Predictions of a model fitted to DFT for real and hypothetical materials (not simulated directly).

ML-r2SCAN+rVV10 gives amorphous Si-La-B-O-N (cation ratio Si:La:B = 62:31:7, N/(N+O) = 0.13) (remark: a learned potential made the glass) a volumetric mass density of 3.91 g/cc. ML-r2SCAN+rVV10 gives amorphous Si51Y49 oxide (remark: a learned potential made the glass) a volumetric mass density of 3.89 g/cc. ML-r2SCAN+rVV10 gives amorphous AlYSiOx (Al:Y:Si = 42:40:18) (remark: a learned potential made the glass) a volumetric mass density of 3.92 g/cc. ML-r2SCAN+rVV10 gives amorphous Ti61Ta26Zr7Al6 oxide (remark: a learned potential made the glass) a volumetric mass density of 5.26 g/cc. ML-r2SCAN+rVV10 gives amorphous La26Si11S34Te29 (remark: a learned potential made the glass) a volumetric mass density of 5.00 g/cc. ML-r2SCAN+rVV10 gives amorphous Nb–Sb–Te (12 at.% Nb, 8 at.% Sb and 80 at.% Te) (remark: a learned potential made the glass) a volumetric mass density of 5.69 g/cc. ML-r2SCAN+rVV10 gives amorphous ZnGeHfOx (Zn:Ge:Hf = 61:28:11) (remark: a learned potential made the glass) a volumetric mass density of 5.77 g/cc. ML-r²SCAN predicts that Mg–Zr–Ta glass (50 at.% Mg, 35 at.% Zr and 15 at.% Ta) (remark: a learned potential made the glass) has a volumetric mass density of 5.33 g/cc. ML-r2SCAN+rVV10 gives amorphous In–As–Te–Se (18 at.% In, 18 at.% As, 28 at.% Te and 36 at.% Se) (remark: a learned potential made the glass) a volumetric mass density of 5.28 g/cc. ML-r2SCAN+rVV10 predicts that amorphous zinc aluminum oxide (Al/(Zn+Al) = 0.11) (remark: a learned potential made the glass) has a volumetric mass density of 5.19 g/cc. ML-r²SCAN predicts that Co–Al–Zr–Ti glass (78 at.% Co, 10 at.% Al, 6 at.% Zr and 6 at.% Ti) (remark: a learned potential made the glass) has a volumetric mass density of 7.81 g/cc. ML-r2SCAN+rVV10 gives amorphous zirconium titanium lanthanum oxide (Ti/(Zr+Ti+La) = 0.13, La/(Zr+Ti+La) = 0.11) (remark: a learned potential made the glass) a volumetric mass density of 5.43 g/cc. ML-r2SCAN+rVV10 predicts that amorphous Hf-Si-O-N (cation ratio Hf:Si = 54:46, N/(N+O) = 0.25) (remark: a learned potential made the glass) has a volumetric mass density of 6.52 g/cc. ML-r2SCAN+rVV10 gives amorphous AlBaHfOx (Al:Ba:Hf = 45:28:27) (remark: a learned potential made the glass) a volumetric mass density of 5.50 g/cc. ML-r2SCAN+rVV10 predicts that amorphous silicon strontium oxide (Sr/(Si+Sr) = 0.21) (remark: a learned potential made the glass) has a volumetric mass density of 2.80 g/cc. ML-r2SCAN+rVV10 gives amorphous Ni78Ta15Nb7 oxide (remark: a learned potential made the glass) a volumetric mass density of 6.35 g/cc.